Machine-learning estimates, not calculations

Task: estimate the estimated HSE06 result for an interstitial Co atom and La substituting for Hf on neighbouring sites in monoclinic HfO2.
Answer: complex binding energy, La_Hf(-1) + Co_i(+2) → La_Hf–Co_i(+1) 0.72 eV

Task: estimate the estimated HSE06 result for the first-neighbour pair formed by an extra Na atom between lattice sites and an extra K atom between lattice sites in α-quartz SiO2.
Answer: complex binding energy for total charge 0 1.94 eV

Task: estimate the estimated HSE06 result for the Cu_Ge-H_i complex in rutile GeO2.
Answer: binding energy of the complex formed via Cu_Ge(-1) + H_i(+1) → Cu_Ge–H_i(0) 1.18 eV

Q: What does ML-predicted HSE06 give for the first-neighbour pair formed by the Li_Al substitutional defect and a single Sn atom replacing Al in α-Al2O3 [R-3c]?
A: The association energy for Li_Al(+1) + Sn_Al(+1) → Li_Al–Sn_Al(+2) is 0.02 eV.

Q: What does ML-estimated HSE06 give for a nearest-neighbor pair of Ti on the Si site and substitutional As on the Si sublattice in diamond cubic Si?
A: The binding energy when E_F lies at mid-gap is 0.27 eV.

Q: What does ML-estimated HSE06 give for substitutional In on the Ge site and substitutional Zn on the Ge site side by side in diamond-cubic Ge [Fd-3m]?
A: The charge-neutral pair binding energy is 0.06 eV.

Q: What does surrogate HSE06 give for the nearest-neighbour configuration of La occupying one Ga site and the Fe_i defect in β-Ga2O3?
A: The binding energy (positive if they attract) (La_Ga(0) + Fe_i(+1) → La_Ga–Fe_i(+1)) is 0.04 eV.

Q: What does ML-estimated HSE give for a complex of iron at the silicon position and a vanadium interstitial in zinc-blende Si0.5Ge0.5 (chemically ordered alloy)?
A: The pair binding energy for Fermi level in the middle of the gap (isolated defects minus complex) is 0.61 eV.